Estimates, from a fitted model

ML-estimated highest phonon frequency [cm-1]
Sr2MgSO6 = 983
CrSI = 372
YAlSeO6 = 825
AgYbTe2 = 140
TlGe7 = 268
LiGaPHO5 = 2204
PrSn2Au = 164
La2Se2O = 380
TlSb3C3S8 = 1002
Sc3NTe3 = 473
TmBiPt = 151
Ca2MgMoO6 = 803
ScPdO2 = 700
V4CoO11 = 986
Ba2PbWO6 = 816
BaY2MgO5 = 673